formula & space group & case & method & Em [eV] \\
\hline
Sr2Ba4Si3Te6 & No. 72 & migration of the Si interstitial, ion charge: 2, path: the easiest & ML-HSE06 on a learned potential's paths & 0.86 \\
MgBa2O3 & No. 15 & migration of the Mg vacancy, ion charge: 2, path: the easiest & ML-r2SCAN on a learned potential's paths & 3.12 \\
In2Te3 & No. 206 & migration of the In vacancy, ion charge: 3, path: the easiest & ML-r2SCAN on a learned potential's paths & 0.82 \\
LaAsO4 & No. 139 & migration of the La vacancy, ion charge: 3, path: the easiest & ML-r2SCAN on a learned potential's paths & 2.15 \\
Cs3SbS4 & No. 121 & migration of the Cs vacancy, ion charge: 1, path: the easiest & ML-r2SCAN on a learned potential's paths & 0.36 \\
Li2BeGeS4 & P1 & Ge migration by the vacancy mechanism, charge: 2, path: the easiest & ML-r2SCAN+rVV10 on a learned potential's paths & 1.23 \\
HgAs2S4 & No. 2 & migration of the Hg vacancy, ion charge: 2, path: the easiest & ML-r2SCAN+rVV10 on a learned potential's paths & 0.89 \\
CaLuSn2 & P21/m & Sn migration by the interstitial mechanism, path: the easiest & ML-r2SCAN on a learned potential's paths & 0.35 \\
Zr3Bi4O12 & No. 147 & migration of the Bi vacancy, ion charge: 3, path: the easiest & ML-r2SCAN on a learned potential's paths & 2.07 \\
NiCu2GeS4 & No. 82 & migration of the Cu interstitial, ion charge: 1, path: the easiest & ML-HSE06 on a learned potential's paths & 0.14 \\
BiSn2Ag & No. 123 & migration of the Bi vacancy, path: the easiest & ML-r2SCAN+rVV10 on a learned potential's paths & 0.53 \\
Mg39PbO40 & No. 12 & migration of the O vacancy, ion charge: 2, path: the easiest & ML-HSE06 on a learned potential's paths & 2.29 \\
HgP2 & No. 96 & migration of the Hg vacancy, ion charge: 2, path: the easiest & ML-r2SCAN on a learned potential's paths & 0.73 \\
SrBa5S6 & No. 12 & migration of the Ba vacancy, ion charge: 2, path: the easiest & ML-HSE06 on a learned potential's paths & 1.60 \\
Sc3Al11Ge3N10 & P63mc & Al migration by the vacancy mechanism, charge: 3, path: the easiest & ML-HSE06 on a learned potential's paths & 1.64 \\
MoSrO4 & No. 13 & migration of the O vacancy, ion charge: -2, path: the easiest & ML-HSE06 on a learned potential's paths & 0.69 \\